tetragonal CsZnIn2As3 (P4_2/mmc) was studied in ML-evGW0, where its predicted band gap equals 0.8 eV.
Within ML-r2SCAN, orthorhombic CaRhGe2 (Cmcm) is found to have a shear modulus of 34 GPa.